README: all listed values are machine-learned estimates of what the stated method would give and should not be cited as calculations or measurements. Some random noise has been added.

ML-predicted HSE06 hybrid DFT predicts the binding energy for neutral defects (isolated defects minus complex) for a gallium–copper defect pair (Ga_Ge–Cu_Ge) in diamond-cubic germanium to be about 0.38 eV.
Method: ML-predicted HSE06 hybrid DFT; property: binding energy (positive if they attract) (between neutral defects); structure: a Pd_i-P_N pair in beta-silicon nitride; value: 1.43 eV.
ML-predicted r2SCAN meta-GGA | a layer of Au(111) on a substrate of W2C(111) (ζ-Fe2N structure) with sulfur at an areal density of 5.1 nm^-2 sandwiched between them (remark: not checked against measurements) | relaxed work of separation | about 0.7 J m-2
The ML-predicted HSE06 hybrid DFT number for the binding energy E_b for neutral pair from neutral constituents (> 0 is attractive) of a substitutional Ru impurity at the Si site paired with a missing Si atom in sinoite (Si2N2O) is about 4.2 eV.
What does ML-predicted r2SCAN meta-GGA give for the relaxed work of separation (cost per unit area of detaching the film, with the impurity on the more favourable face) of the Pb(111)/Al-terminated Ti2AlC(0001) (211 MAX structure) junction incorporating nitrogen at a dose of 8.3e14 cm^-2 (remark: not checked against measurements)? 0.1 J m-2.
The ML-predicted HSE06 hybrid DFT value of the E_b (positive if bound) for neutral pair from neutral constituents for B on Ga's site next to P on O's site in β-Ga2O3 (C2/m) is -0.5 eV.
Density functional theory with ML-predicted HSE06 hybrid DFT puts the binding energy E$_b$ (neutral defects, energy released on pairing) for the Pt-Pt pair ($\mathrm{Pt_{i}}$–$\mathrm{Pt_{Ge}}$) in zinc-blende SiGe (modeled as an ordered alloy) at 1.02 eV.
The ML-predicted r2SCAN+rVV10 data give the relaxed interfacial work of separation for Pt(111) on LaInO3(001) (orthorhombic perovskite structure) with 11.3 chromium atoms per square nanometre between them (remark: this method failed a lab check: a work of adhesion's change between two substrates) as 2.9 J m-2.
For the nickel interstitial at the buried interface of a-Ga2O3-covered Si(100) (remark: an idealized interface; a learned potential made the glass), the segregation energy (best interface site versus semiconductor bulk, negative values favour pile-up) at the ML-predicted r2SCAN meta-GGA level of theory is about -0.64 eV.
For a vacancy of O next to Cr on In's site in bixbyite In2O3 (Ia-3), we find the ML-predicted HSE06 hybrid DFT E_b for neutral pair from neutral constituents (energy released on pairing) to be about -0.73 eV.
For La on Y's site next to interstitial Pd in cubic Y2O3 (Ia-3), the binding energy (energy cost of separating the pair) for neutral pair from neutral constituents expected from ML-predicted HSE06 hybrid DFT is 0.9 eV.
Result for a substitutional vanadium impurity at the La site next to Co at an interstitial site in rhombohedral AlLaO3, ML-predicted HSE06 hybrid DFT level, binding energy (positive if they attract) (between neutral defects): about 2.8 eV.
We report the ML-predicted r2SCAN+rVV10 work of separation (relaxed, with the impurity staying on whichever surface gives the lower energy) for the Al(001)/Ga2O3(010) (β-gallia structure) boundary decorated with 8.0 chlorine atoms per square nanometre (remark: this method failed a lab check: a work of adhesion's change between two substrates) as 1.5 J m-2.
